According to ML-r²SCAN, Ir2ZrGa in Fm-3m has an estimated bandgap energy of 0.00 eV.
According to ML-r²SCAN+rVV10 with HSE06 band edges, monolayer GaTe on Cd(10-10) (remark: this method failed a lab check) has a Schottky barrier Φ_n of 0.53 eV.
According to ML-HSE06 with spin–orbit coupling, the interface of GaSb0.125As0.875 with Al0.9375In0.0625As (substrate: GaAs(001)) (remark: this method failed a lab check) has a VBO (GaAs0.875Sb0.125 relative to In0.0625Al0.9375As) of 0.73 eV.
According to ML-r²SCAN, Cs2Ba(SeO4)2 in R-3m has an electron effective mass m* of 0.52 mₑ.